These calculated values have been blurred a little, so none is exact

Formula & Symmetry & System & Method & Remark & Result \\
\hline
monoclinic HfO2 & P21/c & complex of a F_O substitution and an extra, interstitial N atom & approximate HSE06 & F_O–N_i can rearrange into a lower defect; N_i can rearrange into a lower defect & binding energy (positive if they attract) (between neutral defects) 3.32 eV \\
alpha-Al2O3 & R-3c & Y on Al's site next to a vacancy of Al & approximate HSE06 & Y_Al–v_Al(+2) can rearrange into a lower defect; the host may rearrange around Y_Al–v_Al(+2); Y_Al–v_Al(+1) can rearrange into a lower defect; the host may rearrange around Y_Al–v_Al(+1); Y_Al–v_Al can rearrange into a lower defect & energy of the +2/+1 transition above the valence band top 1.02 eV \\
rutile GeO2 & - & interstitial Si, q = +4 & approximate HSE06 & - & activation energy for migration (along [0 0 1]) 0.78 eV \\
wurtzite GaN & - & first-neighbour pair formed by the N monovacancy and Si occupying one Ga site & approximate HSE06 & - & energy of the +2/+1 transition above the valence band top 1.9 eV \\
4H-SiC & - & Al on Si's site next to B on C's site & approximate HSE06 & - & binding energy (Fermi level at mid-gap) -0.52 eV \\